Machine-learning estimates for materials that may not exist (not simulated directly)

We ran ML-r2SCAN on Zn4Cr4Mo5Ir21 (P-3) and found that its Poisson coefficient is 0.28.

When SrCa3Co4O10 (P-1) is calculated with ML-r2SCAN+U, the Poisson coefficient is 0.30.

When SnZrRu2Si4 (Pm) is calculated with ML-r2SCAN, the Poisson coefficient is 0.30.

When MgAgPO4 (Cmcm) is calculated with ML-r2SCAN, the Poisson coefficient is 0.31.

We ran ML-r2SCAN on NbTaRh6 (Fm-3m) and found that its Poisson coefficient is 0.26.

We ran ML-r2SCAN+rVV10 on Ba2SeO (R-3m) and found that its Poisson coefficient is 0.29.

When La5Sc (Amm2) is calculated with ML-r2SCAN, the Poisson coefficient is 0.24.

When MoMnCo2 (P4/mmm) is calculated with ML-r2SCAN, the Poisson coefficient is 0.27.

When Ti9In4Co3O8 (Pmn21) is calculated with ML-r2SCAN, the Poisson coefficient is 0.28.

We ran ML-r2SCAN on Ni5RhCu2 (Immm) and found that its Poisson coefficient is 0.31.

When SrNi4In6 (I-42m) is calculated with ML-r2SCAN, the Poisson coefficient is 0.26.

We ran ML-r2SCAN on V2MnCu (P4/mmm) and found that its Poisson coefficient is 0.25.

When AgS2Se4 (C2/m) is calculated with ML-r2SCAN+rVV10, the Poisson coefficient is 0.35.

We ran ML-r2SCAN on ScFe2BAs (I4mm) and found that its Poisson coefficient is 0.28.

When Y2Ga8Fe3Pd5Pt4 (Amm2) is calculated with ML-r2SCAN, the Poisson coefficient is 0.35.

We ran ML-r2SCAN+rVV10 on Tl4BaSe7 (P4/mbm) and found that its Poisson coefficient is 0.33.